# Machine-learning estimates for known or invented materials (not simulated directly)

Calculations on hexagonal SrAg5(11-21)/trigonal BaMg2P2(10-11), coincidence cell 4 with ML-r²SCAN+rVV10 (remark: this method failed a lab check) yield a work of separation of 0.92 J/m².

Calculations on monoclinic LaVO4(010)/monoclinic Y2Si2O7(110) with ML-r²SCAN+rVV10 (remark: this method failed a lab check) yield a work of separation of 1.23 J/m².

Calculations on orthorhombic RuB2(100)/monoclinic ZrSe3(001) with ML-r²SCAN+rVV10 (remark: this method failed a lab check) yield a work of separation of 1.02 J/m².

With ML-r²SCAN+rVV10, we obtain for I41/amd TiO2(112) on P-3m1 Ba5Nb4O15(0001) (remark: this method failed a lab check) a work of separation of 0.42 J/m².

With ML-r²SCAN+rVV10, we obtain for tetragonal TaO2(100)/cubic AlAs(110) (remark: this method failed a lab check) a work of separation of 1.00 J/m².

Calculations on monoclinic MoO2(10-1)/orthorhombic Ca3VN3(100) with ML-r²SCAN+rVV10 (remark: this method failed a lab check) yield a work of separation of 1.31 J/m².

Calculations on orthorhombic ZnSiN2(010)/perovskite LaRhO3(001) with ML-r²SCAN+rVV10 (remark: this method failed a lab check) yield a work of separation of 2.60 J/m².

With ML-r²SCAN+rVV10, we obtain for cubic Sr3SnO(110)/hexagonal LaGa2(0001) (remark: this method failed a lab check) a work of separation of 1.51 J/m².

With ML-r²SCAN+rVV10, we obtain for cubic PbS(100)/chalcopyrite CuAlTe2(001) (remark: this method failed a lab check) a work of separation of 0.25 J/m².

Calculations on tetragonal InGaSb2(100) [zincblende (110)]/cubic GaAs(100), coincidence cell 4 with ML-r²SCAN+rVV10 (remark: this method failed a lab check) yield a work of separation of 1.03 J/m².

Calculations on fcc Ag(100)/rhombohedral BaTiF6(10-10) with ML-r²SCAN+rVV10 (remark: this method failed a lab check) yield a work of separation of 0.31 J/m².

With ML-r²SCAN+rVV10, we obtain for cubic Ar(100)/orthorhombic Rb2PtS2(013) (remark: this method failed a lab check) a work of separation of 0.16 J/m².